Calculated results with some random noise added

A defect pair of chlorine at the oxygen position and copper at the zinc position in wurtzite zinc oxide (space group P6_3mc) was studied in approximate HSE06, where its binding energy for neutral pair from neutral constituents (positive means attraction) equals 0.46 eV.
Within approximate HSE06, a defect pair of substitutional antimony and substitutional silicon in diamond-cubic germanium (space group Fd-3m) is found to have a binding energy for (Sb_Ge–Si_Ge)^+ from Sb_Ge^+ + Si_Ge^0 (positive means attraction) of -0.15 eV.
Within approximate HSE06, a defect pair of substitutional arsenic and substitutional sulfur in diamond cubic silicon (space group Fd-3m) is found to have a binding energy for (As_Si–S_Si)^+ from As_Si^+ + S_Si^0 (positive means attraction) of 0.59 eV.
A defect pair of gallium at the silicon position and an interstitial oxygen atom in 4H-silicon carbide was studied in approximate HSE06, where its binding energy for Fermi level at the valence band maximum (positive means attraction) equals 1.18 eV.
Within approximate HSE06, Hf on Si's site next to Hf on Si's site in β-Si3N4 (space group P63/m) is found to have a binding energy for (Hf_Si–Hf_Si)^- from Hf_Si^- + Hf_Si^0 (positive means attraction) of 0.6 eV.
Within approximate HSE06, a defect pair of nitrogen at the oxygen position and tin at the silicon position in quartz (silica) (space group P3_221) is found to have a binding energy for (N_O–Sn_Si)^0 from N_O^0 + Sn_Si^0 (positive means attraction) of 0.62 eV.
N on P's site next to a vacancy of P in zinc-blende GaP (space group F-43m) was studied in approximate HSE06 (remark: N_P–v_P can rearrange into a lower defect; v_P can rearrange into a lower defect), where its binding energy for neutral pair from neutral constituents (positive means attraction) equals 0.64 eV.
Within approximate HSE06, Li on Ga's site next to Si on Ga's site in β-Ga2O3 (space group C2/m) is found to have a binding energy for (Li_Ga–Si_Ga)^+ from Li_Ga^0 + Si_Ga^+ (positive means attraction) of 0.91 eV.
A defect pair of carbon at the nitrogen position and phosphorus at the nitrogen position in wurtzite gallium nitride was studied in approximate HSE06, where its binding energy for Fermi level in the middle of the gap (positive means attraction) equals -0.1 eV.
A defect pair of gallium at the hafnium position and yttrium at the zirconium position in monoclinic ordered Hf0.5Zr0.5O2 (space group Pc) (ordered alloy) was studied in approximate HSE06, where its binding energy for (Ga_Hf–Y_Zr)^2- from Ga_Hf^- + Y_Zr^- (positive means attraction) equals 0.26 eV.
Cl on O's site next to Mg on Zr's site in monoclinic ZrO2 (space group P21/c) was studied in approximate HSE06, where its binding energy for (Cl_O–Mg_Zr)^- from Cl_O^+ + Mg_Zr^2- (positive means attraction) equals 1.97 eV.
A defect pair of aluminum at the boron position and silicon at the boron position in h-boron nitride (space group P6_3/mmc) was studied in approximate HSE06, where its binding energy for (Al_B–Si_B)^0 from Al_B^0 + Si_B^0 (positive means attraction) equals 0.24 eV.
Within approximate HSE06, a defect pair of magnesium at the scandium position and nitrogen at the oxygen position in cubic scandia is found to have a binding energy for (Mg_Sc–N_O)^0 from Mg_Sc^- + N_O^+ (positive means attraction) of 0.75 eV.
Within approximate HSE06, a defect pair of an oxygen antisite on the nitrogen site and a silicon monovacancy in orthorhombic disilicon dinitride oxide (space group Cmc2_1) (remark: O_N–v_Si can rearrange into a lower defect; a lower state of v_Si(+1) may be missing; v_Si can rearrange into a lower defect) is found to have a binding energy for Fermi level at the valence band maximum (positive means attraction) of 0.49 eV.